a-Si$_{0.61}$Sr$_{0.31}$P$_{0.08}$O$_{1.73}$; ML-r2SCAN with HSE06's shift (remark: a learned potential made the glass; this method failed a lab check); estimated band gap energy by the Tauc method 6.51 eV
a-Al$_{0.74}$Si$_{0.21}$Ca$_{0.05}$O$_{1.58}$; ML-r2SCAN with HSE06's shift (remark: a learned potential made the glass; this method failed a lab check); estimated band gap energy by the Tauc method 5.89 eV
a-Ba$_{0.95}$Y$_{0.05}$O$_{1.03}$; ML-r2SCAN with HSE06's shift (remark: a learned potential made the glass; this method failed a lab check); estimated band gap energy by the Tauc method 3.46 eV
a-Si$_{0.67}$Zn$_{0.33}$O$_{1.67}$; ML-r2SCAN with HSE06's shift (remark: a learned potential made the glass; this method failed a lab check); estimated band gap energy by the Tauc method 4.63 eV
amorphous Si76Al14Cr10 oxide; ML-r2SCAN with HSE06's shift (remark: a learned potential made the glass; this method failed a lab check); estimated band gap energy by the Tauc method 4.91 eV
a-Si$_{0.68}$Te$_{0.14}$Ti$_{0.13}$Na$_{0.05}$O$_{1.93}$; ML-r2SCAN with HSE06's shift (remark: a learned potential made the glass; this method failed a lab check); estimated band gap energy by the Tauc method 4.37 eV
amorphous Si87Al13 oxynitride with 59% N; ML-r2SCAN with HSE06's shift (remark: a learned potential made the glass; this method failed a lab check); estimated band gap energy by the Tauc method 5.06 eV
a-Hf$_{0.67}$Ti$_{0.33}$O$_{x}$; ML-r2SCAN with HSE06's shift (remark: a learned potential made the glass; this method failed a lab check); estimated band gap energy by the Tauc method 4.27 eV
a-Hf$_{0.69}$La$_{0.21}$Sc$_{0.1}$O$_{1.85}$; ML-r2SCAN with HSE06's shift (remark: a learned potential made the glass; this method failed a lab check); estimated band gap energy by the Tauc method 5.50 eV
a-Si$_{0.54}$B$_{0.39}$Nb$_{0.07}$O$_{1.84}$; ML-r2SCAN with HSE06's shift (remark: a learned potential made the glass; this method failed a lab check); estimated band gap energy by the Tauc method 5.37 eV
amorphous Ta88Ba12 oxide; ML-r2SCAN with HSE06's shift (remark: a learned potential made the glass; this method failed a lab check); estimated band gap energy by the Tauc method 4.69 eV
amorphous Ge27Sn15S58; ML-r2SCAN with HSE06's shift (remark: a learned potential made the glass; this method failed a lab check); estimated band gap energy by the Tauc method 1.67 eV
a-Ta$_{0.58}$P$_{0.19}$Al$_{0.14}$Zr$_{0.09}$O$_{2.31}$; ML-r2SCAN with HSE06's shift (remark: a learned potential made the glass; this method failed a lab check); estimated band gap energy by the Tauc method 4.86 eV
amorphous Ge40Te20Se40; ML-r2SCAN with HSE06's shift (remark: a learned potential made the glass; this method failed a lab check); estimated band gap energy by the Tauc method 0.83 eV
amorphous Te62Se38 oxide; ML-r2SCAN with HSE06's shift (remark: a learned potential made the glass; this method failed a lab check); estimated band gap energy by the Tauc method 3.67 eV
amorphous Hf46Ta39Nb15 oxide; ML-r2SCAN with HSE06's shift (remark: a learned potential made the glass; this method failed a lab check); estimated band gap energy by the Tauc method 4.51 eV
amorphous Ge11Te83Se6; ML-r2SCAN with HSE06's shift (remark: a learned potential made the glass; this method failed a lab check); estimated band gap energy by the Tauc method 0.58 eV
amorphous hafnium silicon oxynitride (Hf$_{0.94}$Si$_{0.06}$O$_{0.286}$N$_{1.143}$); ML-r2SCAN with HSE06's shift (remark: a learned potential made the glass; this method failed a lab check); estimated band gap energy by the Tauc method 2.89 eV
a-Se$_{0.92}$Zr$_{0.08}$; ML-r2SCAN with HSE06's shift (remark: a learned potential made the glass; this method failed a lab check); estimated band gap energy by the Tauc method 1.41 eV
amorphous Ge23Sn20Te51Se6; ML-r2SCAN with HSE06's shift (remark: a learned potential made the glass; this method failed a lab check); estimated band gap energy by the Tauc method 0.40 eV
amorphous silicon aluminum oxynitride (Si$_{0.52}$Al$_{0.48}$O$_{1.051}$N$_{0.472}$); ML-r2SCAN with HSE06's shift (remark: a learned potential made the glass; this method failed a lab check); estimated band gap energy by the Tauc method 5.40 eV
amorphous Ti46Ta43Sc11 oxide; ML-r2SCAN with HSE06's shift (remark: a learned potential made the glass; this method failed a lab check); estimated band gap energy by the Tauc method 4.26 eV
a-Nb$_{0.68}$Lu$_{0.32}$O$_{2.18}$; ML-r2SCAN with HSE06's shift (remark: a learned potential made the glass; this method failed a lab check); estimated band gap energy by the Tauc method 4.32 eV
a-Sc$_{0.44}$Si$_{0.3}$Al$_{0.17}$Ti$_{0.09}$O$_{1.7}$; ML-r2SCAN with HSE06's shift (remark: a learned potential made the glass; this method failed a lab check); estimated band gap energy by the Tauc method 4.73 eV
a-Al$_{0.47}$Hf$_{0.28}$La$_{0.25}$O$_{1.64}$; ML-r2SCAN with HSE06's shift (remark: a learned potential made the glass; this method failed a lab check); estimated band gap energy by the Tauc method 5.82 eV
amorphous Si52Al38Zr10 oxynitride with 44% N; ML-r2SCAN with HSE06's shift (remark: a learned potential made the glass; this method failed a lab check); estimated band gap energy by the Tauc method 4.00 eV
a-Te$_{0.67}$Sn$_{0.27}$Ge$_{0.06}$; ML-r2SCAN with HSE06's shift (remark: a learned potential made the glass; this method failed a lab check); estimated band gap energy by the Tauc method 0.30 eV
a-Sb$_{0.38}$Se$_{0.35}$Te$_{0.18}$Hf$_{0.09}$; ML-r2SCAN with HSE06's shift (remark: a learned potential made the glass; this method failed a lab check); estimated band gap energy by the Tauc method 1.00 eV
a-Hf$_{0.57}$Si$_{0.22}$Zr$_{0.14}$Al$_{0.07}$O$_{1.97}$; ML-r2SCAN with HSE06's shift (remark: a learned potential made the glass; this method failed a lab check); estimated band gap energy by the Tauc method 5.55 eV
a-Ti$_{0.71}$Hf$_{0.2}$Nb$_{0.09}$O$_{2.04}$; ML-r2SCAN with HSE06's shift (remark: a learned potential made the glass; this method failed a lab check); estimated band gap energy by the Tauc method 4.08 eV
amorphous silicon gallium lanthanum oxynitride (Si$_{0.66}$Ga$_{0.22}$La$_{0.12}$O$_{1.012}$N$_{0.545}$); ML-r2SCAN with HSE06's shift (remark: a learned potential made the glass; this method failed a lab check); estimated band gap energy by the Tauc method 4.88 eV
a-SnGaInO$_{x}$ (Sn:Ga:In = 73:14:13); ML-r2SCAN with HSE06's shift (remark: a learned potential made the glass; this method failed a lab check); estimated band gap energy by the Tauc method 2.25 eV